Estimated by a model fitted to DFT

* alpha-quartz silica (P3<sub>2</sub>21), complex formed by a B atom occupying a Si lattice site and an interstitial N atom: estimated hybrid DFT (HSE06) binding energy of the complex (positive = bound) for (B<sub>Si</sub>–N<sub>i</sub>) (q = 0) formed from B<sub>Si</sub> (q = -1) + N<sub>i</sub> (q = +1) 2.75 eV
* InGaZnO4 (P2/m), Mg on Zn's site next to interstitial H, an ordered alloy: estimated hybrid DFT (HSE06) binding energy of the complex (positive = bound) for (Mg<sub>Zn</sub>–H<sub>i</sub>) (q = +1) formed from Mg<sub>Zn</sub> (q = 0) + H<sub>i</sub> (q = +1) 0.03 eV
* monoclinic gallium(III) oxide, complex formed by a B atom occupying a Ga lattice site and an interstitial Cu atom: surrogate hybrid DFT (HSE06) binding energy of the complex (positive = bound) for (B<sub>Ga</sub>–Cu<sub>i</sub>) (q = -1) formed from B<sub>Ga</sub> (q = 0) + Cu<sub>i</sub> (q = -1) 0.88 eV
* monoclinic zirconium dioxide, complex formed by a Re atom occupying a Zr lattice site and a W atom occupying a Zr lattice site: estimated hybrid DFT (HSE06) binding energy of the complex (positive = bound) for (Re<sub>Zr</sub>–W<sub>Zr</sub>) (q = -3) formed from Re<sub>Zr</sub> (q = -2) + W<sub>Zr</sub> (q = -1) 0.16 eV
* zinc blende cadmium telluride, complex formed by a Br atom occupying a Te lattice site and a Ca atom occupying a Cd lattice site: ML-predicted hybrid DFT (HSE06) binding energy of the complex (positive = bound) for (Br<sub>Te</sub>–Ca<sub>Cd</sub>) (q = +1) formed from Br<sub>Te</sub> (q = +1) + Ca<sub>Cd</sub> (q = 0) 0.28 eV
* bixbyite indium(III) oxide, complex formed by a Hf atom occupying an In lattice site and a Sr atom occupying an In lattice site: estimated hybrid DFT (HSE06) binding energy of the complex (positive = bound) for Fermi level at the host's own trapped hole's level 0 eV
* zinc blende gallium arsenide, complex formed by a N atom occupying an As lattice site and an interstitial Mn atom: surrogate hybrid DFT (HSE06) binding energy of the complex (positive = bound) for n-type limit, E<sub>F</sub> = E<sub>c</sub> 0.35 eV
* bromellite (beryllium oxide), complex formed by a B atom occupying a Be lattice site and an interstitial C atom: ML-estimated hybrid DFT (HSE06) binding energy of the complex (positive = bound) for (B<sub>Be</sub>–C<sub>i</sub>) (q = +5) formed from B<sub>Be</sub> (q = +1) + C<sub>i</sub> (q = +4) -2.1 eV
* cubic boron nitride, complex formed by an Al atom occupying a B lattice site and an As atom occupying a B lattice site: surrogate hybrid DFT (HSE06) binding energy of the complex (positive = bound) for neutral defects 0.2 eV
* tungstenite (tungsten disulfide) (P6<sub>3</sub>/mmc), complex formed by a Be atom occupying a W lattice site and a Ca atom occupying a W lattice site: ML-estimated hybrid DFT (HSE06) binding energy of the complex (positive = bound) for neutral defects 1.82 eV
* hafnium silicate (I4<sub>1</sub>/amd), complex formed by an Al atom occupying a Hf lattice site and a Fe atom occupying a Si lattice site: ML-hybrid DFT (HSE06) binding energy of the complex (positive = bound) for (Al<sub>Hf</sub>–Fe<sub>Si</sub>) (q = -3) formed from Al<sub>Hf</sub> (q = -1) + Fe<sub>Si</sub> (q = -2) -0.3 eV
* zircon-type ZrSiO<sub>4</sub>, complex formed by an Y atom occupying a Si lattice site and an interstitial Cu atom: ML-hybrid DFT (HSE06) binding energy of the complex (positive = bound) for (Y<sub>Si</sub>–Cu<sub>i</sub>) (q = -2) formed from Y<sub>Si</sub> (q = -1) + Cu<sub>i</sub> (q = -1) 0.2 eV
* Si2N2O (Cmc21), Sr on Si's site next to interstitial Na: ML-estimated hybrid DFT (HSE06) binding energy of the complex (positive = bound) for E<sub>F</sub> = E<sub>v</sub> + E<sub>g</sub>/2 2.21 eV
* 2H-molybdenum disulphide (P6<sub>3</sub>/mmc), complex formed by a P atom occupying a S lattice site and an interstitial K atom: ML-hybrid DFT (HSE06) binding energy of the complex (positive = bound) for (P<sub>S</sub>–K<sub>i</sub>) (q = 0) formed from P<sub>S</sub> (q = -1) + K<sub>i</sub> (q = +1) 0.54 eV
* sphalerite zinc selenide, complex formed by Zn on the Se site and a Zn vacancy: ML-predicted hybrid DFT (HSE06) binding energy of the complex (positive = bound) for (Zn<sub>Se</sub>–V<sub>Zn</sub>) (q = -2) formed from Zn<sub>Se</sub> (q = 0) + V<sub>Zn</sub> (q = -2) 0.83 eV
* ceria (cerium dioxide) (Fm-3m), complex formed by a Mo atom occupying a Ce lattice site and an interstitial H atom: estimated hybrid DFT (HSE06) binding energy of the complex (positive = bound) for (Mo<sub>Ce</sub>–H<sub>i</sub>) (q = -1) formed from Mo<sub>Ce</sub> (q = -1) + H<sub>i</sub> (q = 0) 0.73 eV